PdNp4Y2Na3O16 (No. 19) | ML-r2SCAN | bulk modulus (K) 110 GPa
Mg4SrBa2O2 (No. 71) | ML-r2SCAN | bulk modulus (K) 32 GPa